Rough figures, taken from calculations and perturbed at random

Compound & Space group & System & Method & Result \\
\hline
monoclinic hafnium dioxide & P2$_{1}$/c & (H$_{i}$ + Ta$_{Hf}$) complex & approximate hybrid DFT (HSE06) & (0/-) thermodynamic transition level above the valence band edge 4.73 eV \\
4H-carborundum & - & (Be$_{Si}$ + Al$_{Si}$) complex & approximate hybrid DFT (HSE06) & association energy (energy cost of separating the pair) for neutral defects 0.38 eV \\